Estimates for ideal, clean interfaces

Compound; Functional; Remark; Work of separation [J/m²]
cubic Nb3Sn(111) deposited on hexagonal ZnS(0001)A [4H polytype]; surrogate r2SCAN+rVV10; this method failed a lab check: work of separation; 2.5
hexagonal Hf(10-10) deposited on hexagonal CuAlO2(11-20); surrogate r2SCAN+rVV10; this method failed a lab check: work of separation; 2.8
cubic Ir(111) deposited on pyrochlore Lu2Sn2O7(110); surrogate r2SCAN+rVV10; this method failed a lab check: work of separation; 1.34
P-4m2 HgCdTe2(112) [zincblende (110)] on Cmcm Ta3N5(001); surrogate r2SCAN+rVV10; -; 0.54
cubic Ti2C(110) deposited on orthorhombic NbB(010); surrogate r2SCAN+rVV10; -; 4.6
Pmn21 Te2SO7(010) on F-43m HfPdSn(100); surrogate r2SCAN+rVV10; -; 0.94
Pnma Cr3C2(100) on P4/mbm Nb3B2(111); surrogate r2SCAN+rVV10; -; 4.86
P4/mmm MnAl(201) on Fm-3m InTe(111); surrogate r2SCAN+rVV10; -; 1.65
Fm-3m Co2FeAl(110) on Pm-3m ScPt(111); surrogate r2SCAN+rVV10; -; 3.34
I-4 BPO4(100) on R-3m KErTe2(10-14); surrogate r2SCAN+rVV10; -; 0.49
cubic YH2(110) deposited on rhombohedral Ti5Al2C3(0001); surrogate r2SCAN+rVV10; -; 1.9
cubic ZrIr3(100) deposited on cubic NbC(100); surrogate r2SCAN+rVV10; -; 3.82
rhombohedral Pt2Te3(0001) deposited on tetragonal ZrO2(100); surrogate r2SCAN+rVV10; this method failed a lab check: work of separation; 0.51
anti-ThCr2Si2-type Gd2BiO2(001) deposited on orthorhombic antiperovskite Ba3GeO(010); surrogate r2SCAN+rVV10; this method failed a lab check: work of separation; 1.2
orthorhombic ZnSb(100) deposited on tetragonal BiOI(001); surrogate r2SCAN+rVV10; -; 0.18
R-3 TiNb3O6(10-11) on I-42d CuPN2(110); surrogate r2SCAN+rVV10; -; 1.55
P63/mmc Ru(10-10) on P21 AsS2(100); surrogate r2SCAN+rVV10; this method failed a lab check: work of separation; 3.31
Im-3m W(110) on Fm-3m InTe(111); surrogate r2SCAN+rVV10; -; 2.34
RuAl(110) in contact with MoN(10−11); surrogate r2SCAN+rVV10; this method has passed no lab check, and failed one on pairs that react; 3.77
tetragonal TiSb2(110) deposited on orthorhombic CrB(010); surrogate r2SCAN+rVV10; -; 3.35
Fm-3m Pd(100) on P63/mmc NiSb(10-11); surrogate r2SCAN+rVV10; -; 3.53
tetragonal NbAs(103) deposited on orthorhombic ZrTe5(010); surrogate r2SCAN+rVV10; -; 0.51
fcc Cu(100) deposited on cubic SiC2N4(100); surrogate r2SCAN+rVV10; this method failed a lab check: work of separation; 1.03
W(110) in contact with YAlO3(001); surrogate r2SCAN+rVV10; this method failed a lab check: a work of adhesion's change between two substrates; 1.99